Output of a DFT surrogate (not simulated directly):

With ML-DFT-r2SCAN, we obtain for cubic Nb₄CoPt₃ [P4̄3m] a Drude plasma energy ħΩ_p of 3.88 eV.

With ML-HSEsol, we obtain for triclinic ordered Mg₀.₂₅Cd₀.₇₅GeP₂ [P1] an ε_inf of 9.4.

With ML-DFT-HSE06, we obtain for B12H18Cl2 [P21] an estimated band gap of 6.09 eV.

Calculations on c-BN (001) covered by Sc₃CoC₄ with ML-r2SCAN with HSE06 band edges (remark: this method failed a lab check) yield an n-type Schottky barrier of 3.14 eV.

With an ML model of a dielectric-dependent hybrid with spin–orbit coupling, we obtain for β-(Al₀.₆₂₅Ga₀.₃₇₅)₂O₃/β-(Al₀.₂₅Ga₀.₇₅)₂O₃, pseudomorphic on β-Al₁.₅In₀.₅O₃(001) (remark: this method failed a lab check) a conduction band step from β-Al₁.₂₅Ga₀.₇₅O₃ to β-Al₀.₅Ga₁.₅O₃ of -0.73 eV.

With ML-B3LYP, we obtain for trigonal ordered Mg₀.₅Hg₀.₅O [P3m1] an ε(0) of 8.9.

With an ML model of the study of a defect (r2SCAN+rVV10, against HSE06's band edges, with one trapped carrier's self-interaction removed), we obtain for hydrogen incorporated on the selenium sublattice in tetragonal ordered Mg₀.₄Cd₀.₆Se [I4̄m2] (remark: further charges may be stable) a defect formation energy at mid-gap under the most favorable growth conditions of 1.54 eV.

With ML-DFT-r2SCAN, we obtain for Cd in Ni at 600 K a free energy of grain boundary segregation of -0.73 eV.

With ML-r2SCAN with hybrid band edges, we obtain for a-Al₀.₉Sn₀.₁O₁.₁₃N₀.₂₈ on a 4H-SiC substrate (remark: a learned potential made the glass; this method failed a lab check) a conduction-band offset ΔEc (Al₀.₉Sn₀.₁O₁.₁₃N₀.₂₈ relative to 4H-SiC) of -0.20 eV.

Calculations on monoclinic Gd₃TlO₆ [C2/m] with ML-DFT-HSE06 yield an ε_inf of 4.28.

With ML-DFT-r2SCAN, we obtain for crystalline Cr₃Hf/a-Al₂O₃, interfacial oxygen 4.5 nm⁻² (remark: a learned potential made the glass; this method failed a lab check) an effective gate work function φm,eff of 3.75 eV.

With ML-DFT-r2SCAN, we obtain for tetragonal Nb₅HgAs [P4/mmm] a ρ(300 K) of 46.2 μΩ·cm.

With ML-r2SCAN+rVV10, we obtain for monoclinic C₆H₄Br₂S [P2₁/c] an average electron effective mass of 3.8 mₑ.

With ML-DFT-r2SCAN, we obtain for MgInTe4Mo6S4 [R3] a B0 of 49.0 GPa.

Calculations on orthorhombic YCuAlP [Cmme] with ML-r2SCAN+rVV10 yield an estimated band gap of 0.00 eV.

With ML-DFT-r2SCAN, we obtain for dilute-limit Si incorporation in hexagonal Mn [P6₃/mmc] an enthalpy of solution from the pure element of -0.80 eV.

With ML-DFT-r2SCAN, we obtain for hexagonal NbVTe₂ [P6₃/mmc] a B0 of 79 GPa.

Calculations on the (001) face of triclinic ordered PbSe₀.₇₅S₀.₂₅ [P1̄] with an ML model of the study of adsorption in HSE06 (starting from r2SCAN+rVV10's structures) yield an E_ads of CO (HSE06) of -0.01 eV.

With ML-HSE06 with spin–orbit coupling, we obtain for In₀.₅Al₀.₅As₀.₀₆₂₅P₀.₉₃₇₅/InAlP (In fraction 0.6875), pseudomorphic on GaAs(110) (remark: this method failed a lab check) a conduction band step from In₀.₅Al₀.₅As₀.₀₆₂₅P₀.₉₃₇₅ to In₀.₆₈₇₅Al₀.₃₁₂₅P of 0.06 eV.

With ML-DFT-r2SCAN, we obtain for tetragonal Ti₄VCo₃ [P4/mmm] a ΔHf of -0.27 eV/atom.

Calculations on trigonal LaBiHfO₆ [P312] with ML-r2SCAN+U, without spin-orbit coupling, over all directions yield an average electron effective mass of 0.66 mₑ.

Calculations on CaZr4N6 [Cmcm] with ML-DFT-r2SCAN yield a mh* of 1.38 mₑ.

Calculations on single-layer MoSSe (Se side down) contacted by Cd (101̄0) with ML-r2SCAN+rVV10 yield an unrelaxed W_sep of 0.43 J/m^2.

With ML-DFT-r2SCAN, we obtain for Cu₇₃Ni₁₆P₆Al₅ metallic glass (remark: a learned potential made the glass) an E_form of -0.02 eV/atom.

With ML-r2SCAN and r2SCAN+rVV10, we obtain for tetragonal CdGa₂Te₄ [I4̄] an ε(0) of 11.4.

With ML-DFT-r2SCAN, we obtain for rhombohedral RbZn₂(GaO₃)Cl₂ [R32] a mh* of 2.94 mₑ.

With ML-DFT-r2SCAN, we obtain for the (30-1) surface of Ca5PbS6 [C2/m] (from the bulk band edges) an ionization potential of 4.88 eV.

Calculations on tetragonal GaNbSe₄ [I4̄] with ML-DFT-r2SCAN yield a r2SCAN-calculated ε_inf of 7.30.

Calculations on Fm3̄m Cu (110) on top of Fm3̄m PbS (100) with ML-r2SCAN+rVV10 with HSE06 band edges (remark: this method failed a lab check) yield an n-type Schottky barrier of -0.21 eV.

Calculations on the (205) face of monoclinic FeCo₄Ni₈ [C2/m] with ML-DFT-r2SCAN yield a workfunction of 4.98 eV.

Calculations on the neutral calcium vacancy in orthorhombic Ca₆Rh₂Ag [Immm] (Ca-rich) with ML-DFT-r2SCAN yield a ΔEf of 1.52 eV.

With ML-DFT-r2SCAN, we obtain for monoclinic NaIn(CO₃)₂ [C2/c] an average electron effective mass of 0.79 mₑ.